README: all listed values are machine-learned estimates of what the stated method would give and should not be cited as calculations or measurements. Some random noise has been added.

Based on surrogate HSE06, the binding energy E_b for neutral defects (positive = bound) for a platinum–yttrium defect pair (Pt_Al–Y_Al) in alpha-Al2O3 is estimated at 0.8 eV.
Using surrogate HSE06, we find that the pair binding energy for neutral pair from neutral constituents (energy cost of separating the pair) for an arsenic atom occupying an oxygen lattice site adjacent to an indium atom occupying a germanium lattice site in α-quartz germania (P3_121, No. 152) is 1.9 eV.
With surrogate HSE06, the pairing energy (neutral defects, positive means attraction) for a pair made of Al-site Mg and As-site Te in zinc-blende aluminum arsenide (F-43m, no. 216) is 2.30 eV.
Here the pair binding energy for neutral defects (positive if bound) for a vacancy of O next to Sc on Ti's site in rutile TiO2 (P42/mnm) is given by surrogate HSE06 as 2.91 eV.
Going by surrogate HSE06, the complex binding energy for neutral defects (energy cost of separating the pair) for the O-Se pair (O<sub>i</sub>–Se<sub>O</sub>) in zircon (ZrSiO<sub>4</sub>) should be about 0.82 eV.
The pairing energy (isolated neutral defects minus neutral pair, positive if bound) that surrogate HSE06 assigns to the first-neighbour pair formed by one N atom adsorbed on the sheet and the Na-on-W substitution in 1L WS2 is about 0.8 eV.
For a system consisting of the Hf-on-W substitution and substitutional N on the S site side by side in 1L WS2, the surrogate HSE06 binding energy (drop in energy from two distant neutral defects to one neutral pair) is about 1.1 eV.
Estimated association energy (> 0 is attractive) for neutral pair from neutral constituents for a vacancy on the oxygen sublattice paired with titanium-site vanadium in anatase (TiO₂) (surrogate HSE06): 0.1 eV.
This section concerns a platinum–niobium defect pair (Pt_Ti–Nb_i) in anatase TiO2, whose pairing energy (neutral pair from neutral constituents, energy cost of separating the pair) in surrogate HSE06 is about 4.11 eV.
The predicted complex binding energy (neutral pair from neutral constituents, isolated defects minus complex) for the fluorine–copper complex (F$_{\mathrm{N}}$–Cu$_{\mathrm{i}}$) in wurtzite gallium(III) nitride (P6$_{3}$mc), using surrogate HSE06, is about 0.8 eV.
